Estimated by a model fitted to DFT

1. Ga2O3 (space group C2/m), Co migration by the interstitial mechanism, β-phase, charge 0: ML-predicted r2SCAN migration barrier 0.15 eV
2. Si2N2O, C_i, q = +4, orthorhombic: estimated r2SCAN kinetic barrier to long-range diffusion 1.79 eV
3. TiO2, H(i) in charge state -1, anatase: ML-estimated r2SCAN hopping barrier for long-range diffusion 0.67 eV
4. C (space group Fd-3m), diffusing Fe interstitials carrying total charge +2, diamond-cubic: surrogate r2SCAN diffusion barrier 2.2 eV
5. BeO (space group P63mc), interstitial Sb, q = +1, wurtzite: ML-r2SCAN activation energy for migration 1.39 eV
6. rhombohedral YOF, +2 state of Ti interstitial: ML-r2SCAN hopping barrier for long-range diffusion 1.59 eV
7. HfSiO4 (space group I41/amd), interstitial manganese diffusion, zircon-type, charge +2: ML-predicted r2SCAN long-range migration barrier 0.34 eV
8. wurtzite GaN, As_N + V_N complex [-1]: surrogate r2SCAN migration barrier 4.36 eV
9. rutile SnO2, interstitial Co atoms in the +1 charge state: ML-predicted HSE06 rate-limiting migration barrier 0.39 eV
10. InP (space group F-43m), interstitial Mo atoms with charge 0, zinc-blende: ML-r2SCAN energy barrier for diffusion (excluding formation) 1.04 eV
11. BAs (space group F-43m), interstitial N diffusion, zinc-blende, charge 0: ML-estimated r2SCAN migration barrier 1.5 eV
12. GaSb (space group F-43m), vacancy-mediated Hf diffusion, zinc-blende, on Ga's site, paired with a vacancy of Ga, charge -2: ML-estimated HSE06 hopping barrier for long-range diffusion 1.99 eV